an orthorhombic AlGaN2(100) [wurtzite (11-20)]/orthorhombic Bi2TeO6(010) stack was studied in ML-r²SCAN+rVV10 (remark: this method failed a lab check), where its work of separation per unit area equals 3.3 J m⁻².